In place of calculations or measurements, all entries below give a machine-learned model's estimate of what the named method would yield. Some random noise has been added.

Evaluating the relaxed work of adhesion for Pd (001) deposited over F impurities at 1.1e15 cm⁻² on Li$_{3}$PO$_{4}$ (010) (remark: not checked against measurements) with ML-r2SCAN gives 0.6 J/m^2.
With the ML-r2SCAN functional, the relaxed separation work for TiAl (101) deposited over C at an areal density of 8.0 nm^-2 on ZrO2-terminated BaZrO$_{3}$ (001) (remark: not checked against measurements) works out to about 1.0 J/m^2.
Estimated relaxed separation work for the Ni (001)/rutile-type TiO$_{2}$ (110) interface after the addition of 1.2e15 atoms/cm² of H (remark: not checked against measurements) (ML-r2SCAN): about 0.6 J/m^2.
For a system consisting of Ag (001) in contact with Si-terminated V$_{3}$Si (111) across an interface containing a sheet density of 1.1e15 O atoms per cm² (remark: not checked against measurements), the ML-r2SCAN film-substrate work of separation (including relaxation, with the impurity remaining on the surface where it is more stable) is about 0.6 J/m^2.
The ML-r2SCAN data give the relaxed work of separation (impurity left on the energetically preferred surface) for LiTaO$_{3}$ (10$\bar{1}$0) coated with V (110), with an amount of C equivalent to 0.45 ML at the boundary (remark: not checked against measurements) as about 1.2 J/m^2.
Q: What is the ML-r2SCAN relaxed interfacial work of separation for the Al (111)/MgF$_{2}$ (110) stack with 11.4 O atoms per square nanometre between the layers (remark: not checked against measurements)? A: about 0.76 J/m^2.
The work of separation after relaxation obtained with ML-r2SCAN+rVV10 for the interface between Sn (100) and VC (001) containing 7.8e14 atoms/cm² of P (remark: this method has passed no lab check, and failed one on pairs that react) is 0.42 J/m^2.
What does ML-r2SCAN give for the relaxed work of separation (cost per unit area of detaching the film, with the impurity on the more favourable face) of Rh (111) in contact with α-silicon nitride-type Si$_{3}$N$_{4}$ (0001) across an interface containing Cl at a coverage of 0.44 ML (remark: not checked against measurements)? about 0.1 J/m^2.
According to ML-r2SCAN, the relaxed interfacial work of separation for an interface holding 7.9 atoms/nm² of S between Cu (001) and MgCO$_{3}$ (10$\bar{1}$4) (remark: not checked against measurements) equals about 0.1 J/m^2.
The ML-r2SCAN+rVV10 separation energy per unit area (after relaxation, impurity kept on the side that minimizes the energy) for RuAl (110) on Mo$_{2}$C (111) with a sheet density of 8.8e14 C atoms per cm² where the two meet (remark: this method has passed no lab check, and failed one on pairs that react) is about 3.77 J/m^2.
For the work of adhesion (energy per area to part the interface into relaxed surfaces, leaving the impurity where the energy is lower) of Pd (001) bonded to RuO$_{2}$ (100) with 4.8e14 atoms/cm² of Zr in between (remark: not checked against measurements), ML-r2SCAN yields 1.7 J/m^2.
The table lists the ML-r2SCAN+rVV10 work of separation after relaxation for Ga (010) on TaB (111) with H at a coverage of 2/3 ML trapped beneath the film (remark: this method has passed no lab check, and failed one on pairs that react) as about 2.04 J/m^2.
Our ML-r2SCAN+rVV10 estimate of the relaxed interfacial work of separation for the W (110)/Nb$_{2}$C (0001) interface with Cl at 3/4 monolayer coverage (remark: this method has passed no lab check, and failed one on pairs that react) is 0.57 J/m^2.
When Sb (0001) bonded to B-terminated ZrB$_{2}$ (0001) with a sheet density of 6.7e14 Mn atoms per cm² in between (remark: this method has passed no lab check, and failed one on pairs that react) is treated with ML-r2SCAN+rVV10, the interfacial work of separation (both surfaces relaxed, impurity retained by the one that binds it more strongly) is 2.2 J/m^2.
For the Cu (111)/baddeleyite-type ZrO$_{2}$ ($\bar{1}$11) junction incorporating B at an areal density of 11.3 nm^-2 (remark: this method failed a lab check: a work of adhesion's change between two substrates), the impurity-modified work of separation expected from ML-r2SCAN+rVV10 is 1.2 J/m^2.
